Properties predicted by machine learning.

Al1 Cu1 Hg4 Sr2 (space group Amm2) by ML-r2SCAN => unscreened Drude plasma frequency ħω_p 4.35 eV
HfV2B2 (space group C2/c) by ML-r2SCAN => unscreened Drude plasma frequency ħω_p 3.50 eV
As4 Pd4 Sr3 (space group C2/m) by ML-r2SCAN => unscreened Drude plasma frequency ħω_p 3.38 eV
B1 Ru6 U2 (space group Fm-3m) by ML-r2SCAN => unscreened Drude plasma frequency ħω_p 4.17 eV
Ba3Al5GaGe2Pt2 (space group C2/c) by ML-r2SCAN => unscreened Drude plasma frequency ħω_p 2.84 eV
C4 Cr2 Ga4 Nb3 Zr3 (space group P3m1) by ML-r2SCAN => unscreened Drude plasma frequency ħω_p 2.34 eV
Ta3RhGe7 (space group Cmcm) by ML-r2SCAN => unscreened Drude plasma frequency ħω_p 2.41 eV
Au9 Sc2 Sr1 (space group R-3m) by ML-r2SCAN => unscreened Drude plasma frequency ħω_p 4.05 eV